# Neural-network predictions (not first-principles results)

| compound | functional | remark | form. energy [eV/atom] |
|---|---|---|---|
| a-S₀.₄₁Te₀.₂₅Si₀.₁₉Ge₀.₁₅ | ML-r2SCAN+D3 | a learned potential made the glass | -0.3 |
| a-Se₀.₅₄Ge₀.₃₁Te₀.₁₅ | ML-r2SCAN+D3 | a learned potential made the glass | -0.1 |
| a-Si₀.₅₈S₀.₁₈Sb₀.₁₄Ge₀.₁ | ML-r2SCAN+D3 | a learned potential made the glass | -0.2 |
| a-Si₀.₆₇Y₀.₃₃O₁.₈₃ | ML-r²SCAN | a learned potential made the glass | -3.2 |
| amorphous La49Y34Ge17 oxide | ML-r²SCAN | a learned potential made the glass | -3.3 |
| amorphous yttrium magnesium titanium scandium oxynitride (Y₀.₃₈Mg₀.₂₈Ti₀.₁₈Sc₀.₁₆O₀.₉₆₇N₀.₃₂₂) | ML-r²SCAN | a learned potential made the glass | -2.8 |
| a-Al₀.₃₇Y₀.₃Si₀.₁₇Ta₀.₁₆O₁.₇₅ | ML-r²SCAN | a learned potential made the glass | -3.3 |
| a-Al₀.₅Y₀.₂₆Si₀.₂₄O₁.₆₂ | ML-r²SCAN | a learned potential made the glass | -3.3 |
| amorphous Ge62Se23S15 | ML-r2SCAN+D3 | a learned potential made the glass | -0.1 |
| a-Si₀.₅₅Al₀.₃₄Mg₀.₀₆Sc₀.₀₅O₁.₇₄ | ML-r²SCAN | a learned potential made the glass | -3.0 |
| amorphous As46Ge6Ga9Te39 | ML-r2SCAN+D3 | a learned potential made the glass | 0.0 |
| a-Ge₀.₆₆Mg₀.₃₄O₁.₆₆ | ML-r²SCAN | a learned potential made the glass | -2.3 |
| amorphous magnesium tantalum lanthanum oxynitride (Mg₀.₅₈Ta₀.₃₆La₀.₀₆O₀.₈₈₆N₀.₄₅₆) | ML-r²SCAN | a learned potential made the glass | -2.3 |
| amorphous yttrium germanium oxynitride (Y₀.₅₁Ge₀.₄₉O₁.₁₀₂N₀.₄₂₉) | ML-r²SCAN | a learned potential made the glass | -2.4 |
| amorphous Si73Ti27 oxynitride with 40% N | ML-r²SCAN | a learned potential made the glass | -2.1 |
| amorphous Y49Si41Sc10 oxynitride with 20% N | ML-r²SCAN | a learned potential made the glass | -3.0 |